A fitted model's guesses for known or invented materials (not simulated directly)

[ML-r2SCAN meta-GGA] WTaMg7Ba3 (R-3m): reflectance at the dip = 49.6 %
[ML-r²SCAN+rVV10] Ca3In2Sb4 (C2/m): reflectance at the dip = 42.9 %